ML-r2SCAN predicts that a Sc3Si5 contact on 6H-SiC(0001) has an interfacial energy of 1.34 J/m2.
ML-r2SCAN gives a La2Sn5 contact on CdZnTe2(110) an interfacial energy of -0.23 J/m2.
ML-r2SCAN predicts that a V2AlC contact on AlN(10-10) has an interfacial energy of 2.21 J/m2.
ML-r2SCAN gives TiRh3 on CdS(0001) an interfacial energy of 0.33 J/m2.
ML-r2SCAN gives Be5Au on AlGaN2(0001) an interfacial energy of -0.84 J/m2.
ML-r2SCAN predicts that a HfPd3 contact on AlN(000-1) has an interfacial energy of 2.15 J/m2.
ML-r2SCAN gives ZrPd3 on Si(001) an interfacial energy of 0.71 J/m2.
ML-r2SCAN gives Y2C on In2AsP(110) an interfacial energy of -2.06 J/m2.